Surrogate-model predictions

When a complex of a Nb-on-Ga substitution and the Ga vacancy (Nb(Ga)–V(Ga)) in gallium nitride (GaN) is calculated with surrogate DFT-HSE06 (remark: shallow levels aren't counted), the transition level above valence band (0/-1) is 1.78 eV.
We ran ML-predicted DFT-HSE06 on a complex of a Cd-on-Al substitution and a Cu interstitial defect (Cd(Al)–Cu(i)) in alpha-alumina in No. 167 (remark: shallow levels aren't counted) and found that its transition level above valence band (+1/0) is 3.16 eV.
When a vacancy of O next to interstitial Fe in Si2N2O in Cmc21 is calculated with estimated DFT-HSE06 (remark: shallow levels aren't counted), the transition level below conduction band (0/-1) is 1.58 eV.
When Cu on La's site next to interstitial Cu in rhombohedral LaAlO3 in R-3c is calculated with estimated DFT-HSE06 (remark: shallow levels aren't counted), the transition level above valence band (-1/-2) is 5.22 eV.
We ran surrogate DFT-HSE06 on a complex of a Ba-on-Hf substitution and a C-on-Hf substitution (Ba(Hf)–C(Hf)) in monoclinic hafnium oxide and found that its binding energy (positive if they attract) (between neutral defects) is 2.4 eV.
When a complex of a C-on-O substitution and a N interstitial defect (C(O)–N(i)) in beta-gallium oxide in No. 12 is calculated with estimated DFT-HSE06 (remark: shallow levels aren't counted), the transition level above valence band (+3/+1) is 2.57 eV.
When a complex of an I-on-O substitution and a H interstitial defect (I(O)–H(i)) in cuprite (cuprous oxide) is calculated with estimated DFT-HSE06, the binding energy (positive if they attract) (Fermi level at mid-gap) is 0.44 eV.
We ran surrogate DFT-HSE06 on a complex of a Cr interstitial defect and a F interstitial defect (Cr(i)–F(i)) in 4H-silicon carbide and found that its binding energy (positive if they attract) (between neutral defects) is 3.51 eV.
When a complex of a H interstitial defect and a vanadium interstitial defect in germanium (Ge) is calculated with surrogate DFT-HSE06, the binding energy (positive if they attract) (H_i(-1) + vanadium_i(+1) → H_i–vanadium_i(0)) is 1.58 eV.
We ran surrogate DFT-HSE06 on a complex of a Cr interstitial defect and a Ni interstitial defect (Cr(i)–Ni(i)) in bromellite (beryllium oxide) and found that its binding energy (positive if they attract) (Cr_i(-1) + Ni_i(0) → Cr_i–Ni_i(-1)) is 1.33 eV.
We ran ML-DFT-HSE06 on Sc on Ti's site next to Sc on Ti's site in rutile TiO2 in P42/mnm (remark: shallow levels aren't counted) and found that its transition level above valence band (+1/0) is 0.29 eV.
When a complex of a F-on-O substitution and a vanadium interstitial defect in A-lanthanum oxide is calculated with ML-DFT-HSE06, the binding energy (positive if they attract) (between neutral defects) is 0.67 eV.
When a complex of a Be interstitial defect and a C interstitial defect (Be(i)–C(i)) in C-type scandium oxide is calculated with ML-DFT-HSE06 (remark: shallow levels aren't counted), the transition level above valence band (0/-2) is 5.4 eV.
We ran surrogate DFT-HSE06 on a complex of a C-on-O substitution and a C interstitial defect (C(O)–C(i)) in zinc oxide (ZnO) and found that its binding energy (positive if they attract) (Fermi level at the conduction band's bottom) is 1.72 eV.
When Ru migration by the interstitial mechanism in BN in F-43m (zinc-blende, charge +1) is calculated with estimated DFT-r2SCAN, the migration barrier is 2.04 eV.
When a complex of the P vacancy and a C interstitial defect (V(P)–C(i)) in indium phosphide (InP) is calculated with estimated DFT-HSE06 (remark: shallow levels aren't counted), the transition level above valence band (+2/+1) is 0.23 eV.
We ran ML-predicted DFT-HSE06 on C on Si's site next to a vacancy of Si in HfSiO4 in I41/amd and found that its binding energy (positive if they attract) (C_Si(-2) + v_Si(-4) → C_Si–v_Si(-6)) is -1.7 eV.
When Br hopping between interstitial positions in α-quartz silica in No. 154 (-1 charge state) is calculated with ML-predicted DFT-r2SCAN, the migration barrier is 0.25 eV.
When V(Zn)-mediated Sn(Zn) diffusion in zinc-blende ZnS in No. 216 (neutral) is calculated with ML-estimated DFT-r2SCAN, the migration barrier is 1.79 eV.
We ran ML-predicted DFT-HSE06 on a complex of a N-on-O substitution and a N-on-O substitution (N(O)–N(O)) in rutile tin dioxide and found that its binding energy (positive if they attract) (Fermi level at mid-gap) is 1.19 eV.
When a complex of a Fe-on-Mg substitution and a N-on-O substitution (Fe(Mg)–N(O)) in magnesium oxide (MgO) is calculated with surrogate DFT-HSE06 (remark: shallow levels aren't counted), the transition level above valence band (+1/0) is 1.85 eV.
When a complex of an In-on-Si substitution and a Lu-on-Si substitution (In(Si)–Lu(Si)) in zircon (ZrSiO4) is calculated with ML-predicted DFT-HSE06, the binding energy (positive if they attract) (between neutral defects) is 0.36 eV.
When a complex of a Cl-on-S substitution and a F-on-S substitution (Cl(S)–F(S)) in molybdenite (molybdenum disulfide) in No. 194 is calculated with ML-predicted DFT-HSE06 (remark: shallow levels aren't counted), the transition level above valence band (+1/0) is 0.62 eV.
When a complex of a F-on-O substitution and a Te-on-O substitution (F(O)–Te(O)) in monoclinic zirconia is calculated with ML-predicted DFT-HSE06, the binding energy (positive if they attract) (between neutral defects) is 0.58 eV.
When La on Hf's site next to Zn on Zr's site in HfZrO4 in Pc (an ordered alloy) is calculated with estimated DFT-HSE06, the binding energy (positive if they attract) (La_Hf(0) + Zn_Zr(+1) → La_Hf–Zn_Zr(+1)) is 1.18 eV.
We ran ML-DFT-HSE06 on N migration by the interstitial mechanism in GeO2 in P42/mnm (rutile, charge -3) and found that its migration barrier is 1.72 eV.
We ran surrogate DFT-r2SCAN on Mn migration by the vacancy mechanism in Si in Fd-3m (diamond-cubic, on Si's site, paired with a vacancy of Si, charge 0) and found that its migration barrier is 1.25 eV.
When a complex of a Be interstitial defect and a Li interstitial defect (Be(i)–Li(i)) in zinc-blende SiGe (long-range-ordered alloy) is calculated with estimated DFT-HSE06, the binding energy (positive if they attract) (Be_i(0) + Li_i(+1) → Be_i–Li_i(+1)) is 0.36 eV.
When a complex of a Cu interstitial defect and a N interstitial defect (Cu(i)–N(i)) in cubic diamond (carbon) is calculated with estimated DFT-HSE06, the binding energy (positive if they attract) (Cu_i(+1) + N_i(-1) → Cu_i–N_i(0)) is 3.51 eV.
When a complex of a K-on-Si substitution and a Sc-on-Si substitution (K(Si)–Sc(Si)) in beta-silicon nitride is calculated with estimated DFT-HSE06 (remark: shallow levels aren't counted), the transition level above valence band (-1/-2) is 1.63 eV.
We ran ML-DFT-HSE06 on Al on In's site next to Zn on O's site in InGaZnO4 in P2/m (an ordered alloy) and found that its binding energy (positive if they attract) (Al_In(0) + Zn_O(+4) → Al_In–Zn_O(+4)) is 0.92 eV.
When Pd migration by the interstitial mechanism in YOF in R-3m (rhombohedral, charge 0) is calculated with estimated DFT-HSE06, the migration barrier is 1.27 eV.